Within ML-r2SCAN, trigonal Gd3In2Ge4 (P31m) is found to have a compression modulus of 67 GPa.
monolayer antimonene/Re(10-10) was studied in ML-r²SCAN+rVV10, where its ideal work of separation (unrelaxed) equals 3.23 J/m^2.
orthorhombic AgIn2PN4 (Pmn2_1) (temperature: 300) was studied in ML-r2SCAN, where its average LTC at 300 K excluding isotope scattering, from r2SCAN Boltzmann transport calculations equals 8.2 W/(m·K).
Ta3B4 on ZnS(110) was studied in ML-r2SCAN, where its specific interfacial energy equals 1.60 J/m^2.
Within ML-r²SCAN+rVV10 with HSE06 band edges, LaOF(101) deposited on Cu2HgGeS4(001) is found to have a VBO (LaOF − Cu2HgGeS4) of -2.03 eV.
La0.5Bi0.5Sc0.5In0.5O3/AgTaO3 on YInO3(001) was studied in an ML model of a dielectric-dependent hybrid with spin–orbit coupling (remark: this method failed a lab check), where its VBO (La0.5Bi0.5Sc0.5In0.5O3 − AgTaO3) equals 0.04 eV.
Within ML-r2SCAN, hexagonal Cs9K3Mg4Hg8F36 (P6_3mc) is found to have a hole effective mass of 10.5 m0.
Within ML-r2SCAN, triclinic Ba3SrMo4O16 (P1) is found to have a low-frequency dielectric constant of 10.1.
Within ML-r2SCAN, hexagonal Ta4AuGeO2 (P-6m2) is found to have a compression modulus of 217 GPa.
Within ML-r2SCAN, Ra3Pd7Rh2 (R-3m) is found to have a compression modulus of 91 GPa.
hexagonal Ti4SnC2Te (P-6m2) was studied in ML-r2SCAN, where its compression modulus equals 144 GPa.
Within ML-r2SCAN, the (010) face of orthorhombic platinum(IV) sulfide (Pnnm) is found to have a surface energy γ of 0.59 J/m^2.